A fitted model's guesses

ML-r2SCAN+rVV10 predicts that Fm-3m Pt(110) on Ia-3d Y3Al5O12(110) (remark: this method failed a lab check) has a work per unit area to separate the interface into two free surfaces of 2.08 J/m².
ML-r²SCAN gives the (100) surface of TbHfO3F in C2/m (remark: 4f levels left out) an ionization potential (IP) of 7.04 eV.
ML-r²SCAN gives Si0.65Ba0.21Zr0.14OxNy glass (N/(N+O) = 0.9) (remark: a learned potential made the glass) a static dielectric constant of 13.0.
ML-r2SCAN+rVV10 with HSE06 band edges gives TaSb2 (001)/BaHI (001) (remark: this method failed a lab check) a Φ_Bn of 1.04 eV.
ML-RPBE predicts that the (110) surface of Ni2VSn in Fm-3m has a RPBE adsorption energy of N of -1.21 eV.
ML-HSE06 gives C4H12N14O2 in P2_1/c, monoclinic a high-frequency dielectric constant of 2.70.
ML-r2SCAN+rVV10 gives the (1 1 0) surface of Ba4PPd3 in Cmmm, orthorhombic a workfunction of 2.13 eV.
ML-r²SCAN predicts that the AlGaN2 (10-10)/RhIn interface has an interface energy per unit area of 1.97 J/m².